Estimates for ideal, clean interfaces

Formula	Method	Remark	W_sep [J/m2]
RuO2(110)–Ga(010) interface	estimated r2SCAN+rVV10	this method has passed no lab check, and failed one on pairs that react	2.23
Co2Si(101)/Pt2Si(112) stack	estimated r2SCAN+rVV10	-	3.52
Cr5B3(112)/Y3TaO7(110) stack	estimated r2SCAN+rVV10	this method failed a lab check: work of separation	2.85
Fd-3m SrPd2(111) on P63/mmc AlTi4N3(0001)	estimated r2SCAN+rVV10	-	2.62
Sc5Ge3(10-10)/Zr5Al3C(10-10) stack	estimated r2SCAN+rVV10	-	3.54
YbHg(110)/LaGa2(10-12) stack	estimated r2SCAN+rVV10	-	1.86
Pb2O3(10-1)/AlO2H(100) stack	estimated r2SCAN+rVV10	-	0.78
Mg(0001) on PbO(001) (litharge structure)	estimated r2SCAN+rVV10	this method failed a lab check: a work of adhesion's change between two substrates	0.32
La(001) on Ta-ended Ta2B(001) (CuAl2 structure)	estimated r2SCAN+rVV10	this method has passed no lab check, and failed one on pairs that react	2.46
Tl(0001) on N-ended MoN(11−20) (δ-MoN structure)	estimated r2SCAN+rVV10	this method has passed no lab check, and failed one on pairs that react	0.85
NiSb(10-10)/cubic CdSe(110) stack	estimated r2SCAN+rVV10	this method failed a lab check: work of separation	0.47
rutile-type TiO2(101)–Mg(0001) interface	estimated r2SCAN+rVV10	this method failed a lab check: a work of adhesion's change between two substrates	1.3
YP(100)/LaRh(010) stack	estimated r2SCAN+rVV10	-	1.47
Pd16S7(110)/Ca3PN(110) stack	estimated r2SCAN+rVV10	this method failed a lab check: work of separation	2.35
Nb2C(0001)–Ta(110) interface	estimated r2SCAN+rVV10	this method has passed no lab check, and failed one on pairs that react	5.44
Cr3C2(101)/PdCoO2(01-12) stack	estimated r2SCAN+rVV10	-	3.38